# Values estimated by a neural network for known or invented materials

At the ML-r2SCAN level, Rb6TaTe4F3 in R3, No. 146 shows an average volume per atom of 36 A^3/atom. At the ML-r²SCAN+rVV10 level, BaAgAuSnS4 in Cmmm shows a vibrational free energy at 1000 K of -452 meV/atom. At the ML-r2SCAN level, intermetallic HfNbRh6 in P-6m2, No. 187 shows a plasmonic quality factor −ε1/ε2 at 633 nm of 0.0. At the ML-r²SCAN+rVV10 shifted to the HSE06 gap level, Rb2TaF5Cl in I4mm shows a linear absorption coefficient (direct transitions, 589 nm) of 0 per μm.